A fitted model's guesses for possibly hypothetical materials (not first-principles results)

We ran ML-RPBE on the (0001) surface plane of Li3Nb6O11 (P-3m1, #164) and found that its RPBE adsorption energy of Cl is -0.83 eV.